Estimates from a network trained on simulations for known or invented materials (not first-principles results).

CuZn(SeO4)2 in P2_1/c by ML-r2SCAN meta-GGA -> Debye temperature θ_D 387 K
Cu6Ge8Sb8As9P9 in C2 by ML-r2SCAN meta-GGA -> Debye temperature θ_D 318 K
Ca4BiO6 in R-3c by ML-r2SCAN meta-GGA -> Debye temperature θ_D 391 K
Ta2CoNi in I4/mmm by ML-r2SCAN meta-GGA -> Debye temperature θ_D 303 K
Sr2PdBi8 in P4/mmm by ML-r2SCAN meta-GGA -> Debye temperature θ_D 119 K
Mg6ScInRu5Pt2 in P-1 by ML-r2SCAN meta-GGA -> Debye temperature θ_D 360 K
Hf10Ga2CN4 in P4/mbm by ML-r2SCAN meta-GGA -> Debye temperature θ_D 392 K
Zr7Zn9CoAgRh13 in F-43m by ML-r2SCAN meta-GGA -> Debye temperature θ_D 331 K
Ca2Y2HfMg2Ga3Ni4 in P-4m2 by ML-r2SCAN meta-GGA -> Debye temperature θ_D 295 K
CuCaF5 in P-1 by ML-r2SCAN+U -> Debye temperature θ_D 352 K
CaYSe2 in P4/mmm by ML-r2SCAN meta-GGA -> Debye temperature θ_D 342 K
Mo2PdTe4 in R-3m by ML-r2SCAN meta-GGA -> Debye temperature θ_D 201 K
MgTaCN in P4/mmm by ML-r2SCAN meta-GGA -> Debye temperature θ_D 700 K
Al3Cr8Bi14Rh7O48 in P1 by ML-r2SCAN+U -> Debye temperature θ_D 422 K
CrAg3Au12 in P4/mmm by ML-r2SCAN meta-GGA -> Debye temperature θ_D 158 K
La2ScCu in P21/m by ML-r2SCAN meta-GGA -> Debye temperature θ_D 183 K
Ca6MgTl2Au5 in Imm2 by ML-r2SCAN meta-GGA -> Debye temperature θ_D 172 K
RaPd2Sn in Pmmn by ML-r2SCAN meta-GGA -> Debye temperature θ_D 160 K
ZnGe2F6 in P21/c by ML-r2SCAN meta-GGA -> Debye temperature θ_D 195 K
Y3IrNi2S3 in P-62m by ML-r2SCAN meta-GGA -> Debye temperature θ_D 343 K
Y2Zr2CuPt in I422 by ML-r2SCAN meta-GGA -> Debye temperature θ_D 213 K
AlSiS in R-3m by ML-r2SCAN+rVV10 -> Debye temperature θ_D 399 K
AsBi3S6 in P3m1 by ML-r2SCAN meta-GGA -> Debye temperature θ_D 179 K
Hf5Mn3Zn7Pd3 in P4/mmm by ML-r2SCAN meta-GGA -> Debye temperature θ_D 301 K
GdTaO4 in P2/c by ML-r2SCAN meta-GGA -> Debye temperature θ_D 418 K
BaCd6V4O17 in R-3m by ML-r2SCAN meta-GGA -> Debye temperature θ_D 355 K
BaSr2Zn4PF11 in C2 by ML-r2SCAN meta-GGA -> Debye temperature θ_D 313 K
YNbO4 in C2/c by ML-r2SCAN meta-GGA -> Debye temperature θ_D 491 K
Ca2AgZnF8 in P-1 by ML-r2SCAN meta-GGA -> Debye temperature θ_D 370 K
La8IrRhS6 in P3m1 by ML-r2SCAN+rVV10 -> Debye temperature θ_D 259 K
YNbAl11 in C2/m by ML-r2SCAN meta-GGA -> Debye temperature θ_D 493 K
Ca3Bi2Ag in P4/mmm by ML-r2SCAN meta-GGA -> Debye temperature θ_D 202 K